Surrogate-model predictions

Formula	Method	Remark	W_sep [J/m^2]
P63/mmc Ti2InN(0001) on P63/mmc Zr(10-11)	surrogate r²SCAN+rVV10	-	3.86
Pm-3n Nb3Ge(100) on I4/mmm TiGa3(112)	surrogate r²SCAN+rVV10	-	3.43
LaSb (100)/Ag₂SiS₃ (001)	surrogate r²SCAN+rVV10	this method failed a lab check: work of separation	1.09
NbC (100)/BaSnO₃ (100)	surrogate r²SCAN+rVV10	this method failed a lab check: work of separation	1.6
Imma Zn2SnO4(001) [spinel (100)] on R-3m NaRhO2(10-14)	surrogate r²SCAN+rVV10	-	2.41
Pm-3m BaSnO3(110) on Fm-3m Cs2SnCl6(110)	surrogate r²SCAN+rVV10	-	0.33
Ni₂In₃ (0001)/CaZn₂P₂ (0001)	surrogate r²SCAN+rVV10	this method failed a lab check: work of separation	1.22
MnAl (001)/GeS (100)	surrogate r²SCAN+rVV10	this method failed a lab check: work of separation	2
CoGa₃ (001)/TbHg (111)	surrogate r²SCAN+rVV10	-	2.73
I4/mmm Hf3Te2(001) on Pnma TiSi(110)	surrogate r²SCAN+rVV10	-	0.66
Pm-3m NiAl(110) on Pm-3m TmMg(100)	surrogate r²SCAN+rVV10	-	2.84
ZrTe₃ (101̄)/Hf₃Te₂ (001)	surrogate r²SCAN+rVV10	-	0.33